Neural-network predictions for known or invented materials (not first-principles results)

ML-r2SCAN meta-GGA run on RuPr3Ge2 (space group Pnma) finished: R at λ = 650 nm = 49 %
ML-r2SCAN meta-GGA run on Zn2Cu3Ba2 (space group C2/m) finished: R at λ = 650 nm = 62 %
ML-r2SCAN meta-GGA run on Cu10Ti12Sb8O5 (space group Fd-3m) finished: R at λ = 650 nm = 48 %
ML-r2SCAN meta-GGA run on Sn3Ga2Sr3 (space group Cmcm) finished: R at λ = 650 nm = 49 %
ML-r2SCAN meta-GGA run on W3AgAu2 (space group P4/mmm) finished: R at λ = 650 nm = 60 %
ML-r2SCAN meta-GGA run on La9Ge2Sb2O2 (space group P6422) finished: R at λ = 650 nm = 41 %
ML-r2SCAN meta-GGA run on Sr2Rh3InGa4 (space group P-4m2) finished: R at λ = 650 nm = 62 %
ML-r2SCAN meta-GGA run on LaAu4Zn3 (space group R-3m) finished: R at λ = 650 nm = 71 %
ML-r2SCAN meta-GGA run on Mg9Ru2Sc (space group P21/m) finished: R at λ = 650 nm = 59 %
ML-r2SCAN meta-GGA run on CuPd2Si3 (space group P4/mmm) finished: R at λ = 650 nm = 63 %
ML-r2SCAN meta-GGA run on HIrGaAl4 (space group P4/mmm) finished: R at λ = 650 nm = 49 %
ML-r2SCAN meta-GGA run on AlZnSc2 (space group Fm-3m) finished: R at λ = 650 nm = 57 %